Machine-learning estimates, not calculations

crystal	symmetry	system	method	remark	result
monoclinic HfO2	-	Be on Hf's site next to Mg on Hf's site	surrogate HSE06	-	binding energy (positive if they attract) (Be_Hf(0) + Mg_Hf(0) → Be_Hf–Mg_Hf(0)) 1.46 eV
wurtzite AlN	P63mc	V_N vacancy beside Te substituting for N	ML-HSE06	-	association energy for Te_N(+1) + v_N(0) → Te_N–v_N(+1) 1.22 eV
anatase TiO2	I41/amd	one N atom in an interstitial position in the first coordination shell of one Li atom in an interstitial position	ML-estimated HSE06	-	pair binding energy at total charge +5 -0.19 eV
HfZrO4	Pc	S_O-Sr_Hf pair, an ordered alloy	estimated HSE06	-	binding energy of the pair in charge state -3 0.21 eV
wurtzite GaN	P63mc	I on the N sublattice in the first coordination shell of B substituting for Ga	ML-HSE06	-	equilibrium binding energy at mid-gap 1.28 eV
4H-SiC	P63mc	Sn substituting for Si next to substitutional Zn on the Si sublattice	estimated HSE06	-	binding energy of the +1 complex -0.02 eV
fluorite CaF2	-	nearest-neighbor pair of interstitial Ni and a B atom occupying a Ca site	ML-predicted HSE06	-	binding energy (Fermi level at the conduction band's bottom) 1.9 eV
zinc-blende AlAs	-	vacancy on the Al site next to an extra, interstitial Na atom	ML-predicted HSE06	-	association energy for v_Al(-1) + Na_i(+1) → v_Al–Na_i(0) 0.85 eV
α-Al2O3	-	Re atom occupying an Al site paired with interstitial K	estimated HSE06	-	defect-pair binding energy for Re_Al(+2) + K_i(+1) → Re_Al–K_i(+3) -0.63 eV
zinc-blende GaP	F-43m	first-neighbour pair formed by an interstitial H atom and the Hf_Ga substitutional defect	estimated HSE06	shallow levels aren't counted	+2/0 transition level relative to the CBM (downward) 1.55 eV
zinc-blende BAs	-	La interstitial in charge state +3	surrogate HSE06	-	hopping barrier for long-range diffusion 2.42 eV
B1 MgO	-	C_O-F_i complex	ML-predicted HSE06	-	defect-pair binding energy for C_O(-2) + F_i(-1) → C_O–F_i(-3) -0.39 eV
cubic Sc2O3	-	S on O's site next to interstitial Fe	ML-predicted HSE06	shallow levels aren't counted	+7/+5 thermodynamic level (from VBM) 0.65 eV
hexagonal La2O3	P-3m1	Be on La's site next to Mg on La's site	ML-HSE06	shallow levels aren't counted	distance of the +2/+1 level below the conduction band 4.42 eV
silicon	-	Pd_Si substitution beside P replacing a Si atom	ML-HSE06	-	reaction energy gain for P_Si(+1) + Pd_Si(-1) + e⁻ → P_Si–Pd_Si(-1) 0.98 eV
alpha-quartz GeO2	P3121	1NN complex of the Fe-on-Ge substitution with the N_O substitutional defect	surrogate HSE06	shallow levels aren't counted	(0/-1) level measured from the valence band maximum 3.29 eV
Si2N2O	Cmc21	mobile interstitial S with charge +1, orthorhombic	ML-HSE06	-	long-range migration barrier 0.75 eV
2H-WSe2	-	nearest-neighbor pair of an extra, interstitial Fe atom and a Cr_i interstitial	estimated HSE06	shallow levels aren't counted	thermodynamic charge transition level (+3/+2) from the valence band 0.15 eV
hafnon, HfSiO4	-	nearest-neighbour configuration of substitutional W on the Hf site and interstitial Cl	ML-HSE06	-	complex binding energy for total charge 0 1.34 eV
monoclinic ZrO2	-	single F atom replacing O immediately neighbouring W on the Zr sublattice	surrogate HSE06	shallow levels aren't counted	+3/+2 thermodynamic level (from VBM) 2.74 eV
alpha-Ge	-	1NN complex of S substituting for Ge with Cr at an interstitial site	ML-estimated HSE06	shallow levels aren't counted	thermodynamic +2/+1 level above the valence band 0.13 eV
β-Ga2O3	-	1NN complex of Li at an interstitial site with a single Ni interstitial	estimated HSE06	shallow levels aren't counted	+2/+1 charge-state transition energy above the VBM 2.85 eV
α-SnO	-	O vacancy directly beside one Ge atom in place of a host Sn atom	ML-HSE06	-	reaction energy gain for Ge_Sn(0) + v_O(+2) → Ge_Sn–v_O(+2) 0.14 eV
bulk 2H-MoS2	-	nearest-neighbor pair of a vacant Mo site and Cu in place of one Mo atom	estimated HSE06	shallow levels aren't counted	transition level for 0/-1 relative to the VBM 0.12 eV
cubic BN	-	nearest-neighbour configuration of a single O atom replacing N and Fe at an interstitial site	ML-HSE06	-	reaction energy gain for O_N(+1) + Fe_i(+2) → O_N–Fe_i(+3) -2.18 eV
C-type Y2O3	-	Ge_Y-Zn_Y pair	ML-HSE06	-	binding energy (positive if they attract) (between neutral defects) 3.88 eV
zinc-blende InP	F-43m	complex of W substituting for In and a Cu interstitial	estimated HSE06	-	neutral-state association energy 0.42 eV
2H-WS2	-	Si_W-Cl_i complex	ML-estimated HSE06	-	binding energy, neutral complex from neutral partners 1.88 eV
wurtzite BeO	P63mc	Li_Be-Sr_Be complex	ML-HSE06	-	complex binding energy, Li_Be(0) + Sr_Be(+2) → Li_Be–Sr_Be(+2) 0.82 eV
tetragonal SrTiO3	-	Ag at a site normally held by Sr and the P-on-Ti substitution on neighbouring sites	ML-estimated HSE06	-	binding energy of the pair in charge state +1 0.15 eV
zinc-blende GaAs	-	Cu on Ga's site next to F on As's site	ML-HSE06	shallow levels aren't counted	transition level above valence band (0/-2) 1.32 eV
rhombohedral LiTaO3	-	interstitially diffusing Br carrying total charge +3	estimated HSE06	-	activation energy for migration 1.85 eV